Machine-learning estimates, not calculations

Calculations on a RuO₂ (101)/TiAl (001) stack with ML-r2SCAN+rVV10 yield a separation work of 6.68 J/m2.